Approximate values: calculated results with some random noise added.

Approximate r²SCAN puts the formation energy ΔEf per vacancy for Ta migration by the vacancy mechanism in Ru (P63/mmc, hcp, on Ru's site, paired with a vacancy of Ru) at about 2.7 eV.
Using approximate r²SCAN, we find that the formation energy ΔEf per vacancy for Cr migration by the vacancy mechanism in Ti (P63/mmc, hcp, on Ti's site, paired with a vacancy of Ti) is about 2.71 eV.
Result for Si migration by the vacancy mechanism in Ag (Fm-3m, fcc, on Ag's site, paired with a vacancy of Ag), approximate r²SCAN level, formation energy ΔEf per vacancy: about 0.48 eV.
With the approximate r²SCAN functional, the formation energy ΔEf per vacancy for Al migration by the vacancy mechanism in Mo (Im-3m, bcc, on Mo's site, paired with a vacancy of Mo) works out to about 2.94 eV.
For reference, the approximate r²SCAN formation energy ΔEf per vacancy for the Cu–vacancy pair moving on the Ag sublattice in fcc Ag (Fm-3m) is 0.9 eV.
For the formation energy ΔEf per vacancy of Ni migration by the vacancy mechanism in Cu (Fm-3m, fcc, on Cu's site, paired with a vacancy of Cu), approximate r²SCAN yields 1.47 eV.
[approximate r²SCAN] The formation energy ΔEf per vacancy for Al migration by the vacancy mechanism in Au (Fm-3m, fcc, on Au's site, paired with a vacancy of Au) is about 0.30 eV.
The approximate r²SCAN number for the formation energy ΔEf per vacancy of the Pd–vacancy pair moving on the W sublattice in bcc W (Im-3m) is about 3.0 eV.
At the approximate r²SCAN level, the formation energy ΔEf per vacancy for the Ti–vacancy pair moving on the Au sublattice in fcc Au (Fm-3m) is 0.4 eV.
For the W–vacancy pair moving on the Rh sublattice in fcc Rh (Fm-3m), the formation energy ΔEf per vacancy at the approximate r²SCAN level of theory is about 1.77 eV.
System: the Zn–vacancy pair moving on the Nb sublattice in bcc Nb (Im-3m); functional: approximate r²SCAN; formation energy ΔEf per vacancy: about 2.4 eV.
The approximate r²SCAN result for the formation energy ΔEf per vacancy of the W–vacancy pair moving on the Ti sublattice in hcp Ti (P63/mmc) is 2.58 eV.
The formation energy ΔEf per vacancy for Mo migration by the vacancy mechanism in W (Im-3m, bcc, on W's site, paired with a vacancy of W), according to approximate r²SCAN, is 3.78 eV.
